Machine-learning estimates, not calculations

Formula; Symmetry; Case; Method; Result
hafnium oxide; Pca2₁, orthorhombic; Al-for-Hf substitution neighboring interstitial Be; ML-predicted HSE; binding energy Eb (positive if bound) for EF at the CBM 0.06 eV
molybdenite (molybdenum disulfide); P6₃/mmc, hexagonal; Ga-for-Mo substitution neighboring a S self-interstitial; ML-HSE; binding energy Eb (positive if bound) for (Ga_Mo-Sᵢ)⁻² from Ga_Mo⁻² + Sᵢ⁰ 1.2 eV
wurtzite BeO; P63mc; Lu on Be's site next to N on O's site; ML-HSE; binding energy Eb (positive if bound) for EF at the CBM -0.1 eV
hexagonal gallium nitride; -; F-for-N substitution neighboring interstitial Fe; estimated HSE; binding energy Eb (positive if bound) for (F_N-Feᵢ)⁺¹ from F_N⁰ + Feᵢ⁺¹ 0.77 eV
2H-tungsten disulfide; P6₃/mmc, hexagonal; Re-for-W substitution neighboring a Si-for-W substitution; surrogate HSE; binding energy Eb (positive if bound) for neutral pair from neutral constituents 1.17 eV
fcc iridium; -; vacancy-mediated Ag diffusion on the Ir sublattice; estimated r²SCAN; migration barrier 2.48 eV
rhombohedral lanthanum aluminate; -; migration of the As interstitial, net charge +5; ML-estimated r²SCAN; migration barrier 2.79 eV
zinc-blende gallium arsenide; -; migration of the P interstitial, net charge 0; ML-estimated r²SCAN; migration barrier 0.73 eV